Estimates, from a fitted model

# ML-estimated elastic constant C11 [GPa]; ML-estimated Debye temperature [K]; ML-estimated bulk modulus K [GPa]; ML-estimated melting point [K]; ML-estimated formation enthalpy [eV atom⁻¹]
LaO2 (P6_3/mmc) = 220 408 141 2500 -3.27
Pd11Sc9 = 160 277 125 1600 -0.90
Zr1.65Cr1.35 = 160 296 112 1500 -0.06
Cd2Ge = 90 231 59 710 0.01
K4TaCl3O12 = 41 248 21.0 730 -1.16
Sc3Sb = 130 317 68 2000 -0.70
Ca3Ti2MoO9 = 290 604 162 2000 -3.15
RuZn (Pm-3m) = 260 381 185 1600 -0.06
Cr2Mn3Si3S12 = 110 346 60 1300 -0.95
Al1.98Ca0.108Fe0.47Mg0.012Mn2.43O12Si3 = 310 726 178 1700 -2.93
YbAs0.94Si0.06 = 150 218 81 1800 -1.28
PtC0.2N0.8 = 310 267 205 1300 0.33
titanium dinitride (TiN2) (P6/mmm) = 519 889 307 2000 -1.04
Ga0.08Yb0.92Se = 120 229 60 1900 -2.08
Cd2Si = 110 273 63 850 0.02
YO8 = 45 283 22.2 550 -0.82
LaCs6I9 = 22 105 10.6 910 -1.78
Sb0.9As0.1 = 90 204 41.2 780 -0.04
TeNi2 = 150 261 102 1300 -0.19
SiCu2O4 = 270 479 96 1500 -1.79
AlSc3 = 110 389 68 1600 -0.38
RbKI2 = 25 115 11.4 860 -1.70
Be3P = 250 973 98 1700 -0.26
Al0.8188Ga0.0712B2 (P6/mmm) = 529 846 168 1700 -0.11